Properties predicted by machine learning for materials that may not exist (not simulated directly)

Q: What does ML-r2SCAN+rVV10 give for CaLi3Mn3S8Sr (P-1)?
A: The formation enthalpy is -1.45 eV per atom.